Machine-learning estimates, not calculations

Within surrogate HSE06, P on O's site next to Sn on Hf's site in monoclinic HfO2 [P21/c] (remark: shallow levels aren't counted) is found to have a transition level below conduction band (-1/-3) of 0.75 eV.
C in an interstitial position next to Si at the O position (Cᵢ–Si_O) in wurtzite ZnO [P6₃mc, No. 186] was studied in surrogate HSE06 (remark: shallow levels aren't counted), where its transition level below conduction band (+2/+1) equals 0.89 eV.